Surrogate-model predictions

[estimated r2SCAN+rVV10] Al(001) bonded to HfO2(101) (tetragonal zirconia structure) (remark: this method failed a lab check: a work of adhesion's change between two substrates): work of separation = 0.84 J/m²
[estimated r2SCAN+rVV10] I-42d SiO2(001) with an I-4 Zr3Te(100) overlayer (remark: this method failed a lab check: work of separation): work of separation = 2.26 J/m²
[estimated r2SCAN+rVV10] F-43m InP(110) with a Pm-3m YPt3(100) overlayer (remark: this method failed a lab check: work of separation): work of separation = 2.78 J/m²
[estimated r2SCAN+rVV10] P-3m1 MgCl2(0001) with a P63/m Sr3GaN3(0001) overlayer: work of separation = 0.29 J/m²
[estimated r2SCAN+rVV10] Pa-3 PdSb2(100) on Fm-3m NdTe(100): work of separation = 1.26 J/m²
[estimated r2SCAN+rVV10] CoAl(110) bonded to MgF2(100) (rutile structure) (remark: this method failed a lab check: a work of adhesion's change between two substrates): work of separation = 0.4 J/m²
[estimated r2SCAN+rVV10] Pd(111) bonded to Cu2O(111) (cuprite structure) (remark: this method failed a lab check: a work of adhesion's change between two substrates): work of separation = 2.2 J/m²
[estimated r2SCAN+rVV10] C2/m TiO(001) with a Fm-3m Rh(111) overlayer: work of separation = 3.71 J/m²
[estimated r2SCAN+rVV10] R-3m B6As(0001) with a F-43m GaN(111)B overlayer: work of separation = 5.34 J/m²
[estimated r2SCAN+rVV10] Fm-3m NiSi2(110) with a Pm-3m PrCd(100) overlayer: work of separation = 2.71 J/m²
[estimated r2SCAN+rVV10] C2/m Ni3Sn4(001) on I4/mcm Ta2Si(101): work of separation = 2.82 J/m²
[estimated r2SCAN+rVV10] Pna21 ZnGeN2(010) with a P4/nmm WO3(001) overlayer: work of separation = 0.9 J/m²
[estimated r2SCAN+rVV10] Pm-3m TbZn(111) with a P63/mmc Sr(0001) overlayer: work of separation = 1.4 J/m²
[estimated r2SCAN+rVV10] Pm-3n Mo3Ge(100) on Pm-3m YbIn(100): work of separation = 2.94 J/m²
[estimated r2SCAN+rVV10] Pm-3m YMg(100) on Pm-3m BaZrO3(100) (remark: this method failed a lab check: work of separation): work of separation = 1.78 J/m²
[estimated r2SCAN+rVV10] Pnma Ca2Ge(100) with a Cmcm BaPd(010) overlayer (remark: this method failed a lab check: work of separation): work of separation = 1.06 J/m²
[estimated r2SCAN+rVV10] Fm-3m PrN(100) with a C2/c SnNb2O6(100) overlayer: work of separation = 0.75 J/m²
[estimated r2SCAN+rVV10] P3221 SiO2(10-10) with a P42/n Nb3Si(100) overlayer (remark: this method failed a lab check: work of separation): work of separation = 2.97 J/m²
[estimated r2SCAN+rVV10] Fm-3m ScSe(100) on C2/m Ni3Sn4(001): work of separation = 1.31 J/m²
[estimated r2SCAN+rVV10] Fd-3m LaPt2(111) with a Pm-3m Sc3InN(111) overlayer: work of separation = 2.89 J/m²
[estimated r2SCAN+rVV10] Pb(001) on SrMoO4(001) (scheelite structure) (remark: this method failed a lab check: a work of adhesion's change between two substrates): work of separation = 0.32 J/m²
[estimated r2SCAN+rVV10] I-42d CuInS2(101) with a Pm-3m YPt3(110) overlayer (remark: this method failed a lab check: work of separation): work of separation = 2.27 J/m²
[estimated r2SCAN+rVV10] Ibam Ba2ZnSb2(010) with a P42/mnm RuO2(110) overlayer (remark: this method failed a lab check: work of separation): work of separation = 1.55 J/m²
[estimated r2SCAN+rVV10] I4/m Ga2Te5(121) with a P63/mmc Ti2GaN(0001) overlayer (remark: this method failed a lab check: work of separation): work of separation = 3.42 J/m²